Machine-learning estimates for materials that may not exist (not first-principles results).

Calculations on Au$_3$Pt$_2$ (P$\bar{1}$, triclinic) with ML-r²SCAN yield a bulk modulus of 192 GPa.